Estimated by a model fitted to DFT

{"formula": "I4/mmm TiGa3(001) on Pm-3n Nb3Au(100)", "xc": "estimated r²SCAN+rVV10", "ideal work of separation [J/m2]": 3.78}
{"formula": "R-3m Cs2O(0001) on P-3m1 SrMg2N2(10-11)", "xc": "estimated r²SCAN+rVV10", "ideal work of separation [J/m2]": 0.22}
{"formula": "film of body-centered cubic Ta(100) on inverse perovskite Ti3AlN(110)", "xc": "estimated r²SCAN+rVV10", "ideal work of separation [J/m2]": 4.56}
{"formula": "P63/mmc LiO(0001) on P63mc ZnO(0001)A", "xc": "estimated r²SCAN+rVV10", "ideal work of separation [J/m2]": 1.75}
{"formula": "film of tetragonal Pt2Si(101) on orthorhombic Fe3Al2Si4(010)", "xc": "estimated r²SCAN+rVV10", "ideal work of separation [J/m2]": 2.91}
{"formula": "Pm-3m ZrIr3(100) on P42/mnm Ti2N(110)", "xc": "estimated r²SCAN+rVV10", "ideal work of separation [J/m2]": 5.63}
{"formula": "Re(0001)/LaOBr(001) stack", "xc": "estimated r²SCAN+rVV10", "remark": "this method failed a lab check: a work of adhesion's change between two substrates", "ideal work of separation [J/m2]": 0.52}
{"formula": "film of Td-TaIrTe4(001) on hexagonal V2AlC(0001)", "xc": "estimated r²SCAN+rVV10", "ideal work of separation [J/m2]": 1.88}
{"formula": "K(110)/polar orthorhombic hafnia-type ZrO2(100) stack", "xc": "estimated r²SCAN+rVV10", "remark": "this method failed a lab check: a work of adhesion's change between two substrates", "ideal work of separation [J/m2]": 0.76}
{"formula": "film of cubic Laves phase MgCu2(100) on face-centered cubic Pt(111)", "xc": "estimated r²SCAN+rVV10", "ideal work of separation [J/m2]": 3.89}
{"formula": "Zr(0001)/HfSi(111) stack", "xc": "estimated r²SCAN+rVV10", "remark": "this method has passed no lab check, and failed one on pairs that react", "ideal work of separation [J/m2]": 3.56}
{"formula": "film of monoclinic Pt3Si(10-1) on monoclinic Hf2Te(001)", "xc": "estimated r²SCAN+rVV10", "ideal work of separation [J/m2]": 2.12}
{"formula": "film of orthorhombic CuSe2(001) on cubic PdCu3(100)", "xc": "estimated r²SCAN+rVV10", "ideal work of separation [J/m2]": 2.25}
{"formula": "film of hexagonal Tc(10-11) on orthorhombic NiSi(001)", "xc": "estimated r²SCAN+rVV10", "ideal work of separation [J/m2]": 4.69}
{"formula": "film of monoclinic Pt5Se4(001) on triclinic Te3SeO8(001)", "xc": "estimated r²SCAN+rVV10", "remark": "this method failed a lab check: work of separation", "ideal work of separation [J/m2]": 0.3}
{"formula": "NiAl(110) on YTaO4(010) (M′-fergusonite structure)", "xc": "estimated r²SCAN+rVV10", "remark": "this method failed a lab check: a work of adhesion's change between two substrates", "ideal work of separation [J/m2]": 0.68}
{"formula": "film of CsCl-type TbMg(110) on body-centered cubic Nb(110)", "xc": "estimated r²SCAN+rVV10", "ideal work of separation [J/m2]": 2.68}
{"formula": "film of hexagonal Ta3AlC2(0001) on hexagonal Ti(0001)", "xc": "estimated r²SCAN+rVV10", "ideal work of separation [J/m2]": 5.9}
{"formula": "film of hexagonal Zr(0001) on orthorhombic Ag2SO4(001)", "xc": "estimated r²SCAN+rVV10", "remark": "this method failed a lab check: work of separation", "ideal work of separation [J/m2]": 3.41}
{"formula": "film of C11b TaNi2(110) on cubic SrHg(100)", "xc": "estimated r²SCAN+rVV10", "ideal work of separation [J/m2]": 2.39}
{"formula": "La(111)/tetragonal zirconia-type ZrO2(101) stack", "xc": "estimated r²SCAN+rVV10", "remark": "this method failed a lab check: a work of adhesion's change between two substrates", "ideal work of separation [J/m2]": 1.47}
{"formula": "film of cubic ThN(111) on hexagonal CdSe(10-10)", "xc": "estimated r²SCAN+rVV10", "remark": "this method failed a lab check: work of separation", "ideal work of separation [J/m2]": 1.76}
{"formula": "film of tetragonal BaSrTi2O6(100) [perovskite (110)] on orthorhombic Sr2Ta2O7(010)", "xc": "estimated r²SCAN+rVV10", "ideal work of separation [J/m2]": 0.99}
{"formula": "film of 1T-PtTe2(0001) on bcc Cr(111)", "xc": "estimated r²SCAN+rVV10", "ideal work of separation [J/m2]": 2.63}